Approximate values from a learned model for possibly hypothetical materials (not first-principles results):

We ran ML-r2SCAN and r2SCAN+rVV10 on SrHoCsTe3 (space group #63) and found that its electronic permittivity is 5.5. When CuFe10GaO16 (space group #2) is calculated with ML-DFT-r2SCAN, the electronic permittivity is 7.1. We ran ML-r2SCAN+U and HSE06 on V3O4 (space group #57) and found that its electronic permittivity is 7.9. When SnCl2 (space group Pnma) is calculated with ML-r2SCAN and r2SCAN+rVV10, the electronic permittivity is 4.7. When TcLa2O5 (space group #87) is calculated with ML-r2SCAN+U, the electronic permittivity is 5.4. When Y2BaAs2P2S11 (space group #62) is calculated with ML-DFT-r2SCAN, the electronic permittivity by r2SCAN is 5.6. When ThAg2B2S6 (space group P-3m1) is calculated with ML-DFT-HSE06, the electronic permittivity is 5.6. We ran ML-DFT-r2SCAN on TlLaGa2O6 (space group #15) and found that its electronic permittivity is 4.3. When Cd2MgSeS2 (space group #36) is calculated with ML-DFT-r2SCAN, the electronic permittivity by r2SCAN is 5.0. When ZrGeTe4 (space group #36) is calculated with ML-r2SCAN and r2SCAN+rVV10, the electronic permittivity is 14. When Fe4H6Rh4O15 (space group #5) is calculated with ML-r2SCAN+U and HSE06, the electronic permittivity is 5.5. We ran ML-DFT-HSE06 on CuZnMn4F12 (space group #173) and found that its electronic permittivity is 2.4. When barium oxide (space group #225) is calculated with ML-DFT-HSE06, the electronic permittivity is 3.7. We ran ML-DFT-HSE06 on TiSc3Te6 (space group #36) and found that its electronic permittivity is 11. We ran ML-r2SCAN+U and HSE06 on Ga6Al6GeB6O29 (space group #2) and found that its electronic permittivity is 3.2. We ran ML-DFT-HSE06 on Y3LaRu4O14 (space group R-3m) and found that its electronic permittivity is 6.2. We ran ML-DFT-r2SCAN on La4MnOSe6 (space group P63mc) and found that its electronic permittivity by r2SCAN is 7.7. We ran ML-HSE06, on the structure from r2SCAN on TiBePr3O7 (space group #5) and found that its electronic permittivity in HSE06 is 4.4. When Al2Be2MgN4 (space group #164) is calculated with ML-DFT-r2SCAN, the electronic permittivity by r2SCAN is 4.4. When RuTa2O7 (space group Pnma) is calculated with ML-DFT-r2SCAN, the electronic permittivity by r2SCAN is 7.7. We ran ML-DFT-r2SCAN on Au5Sr3Cs9I9Br (space group #163) and found that its electronic permittivity by r2SCAN is 3.3. When La3Na4Ge3O12Cl (space group #218) is calculated with ML-DFT-HSE06, the electronic permittivity is 2.9. When Fr2NaLuCl6 (space group Fm-3m) is calculated with ML-DFT-r2SCAN, the electronic permittivity by r2SCAN is 2.8. When cesium nickel fluoride (space group #194) is calculated with ML-r2SCAN+U and HSE06, the electronic permittivity is 2.4.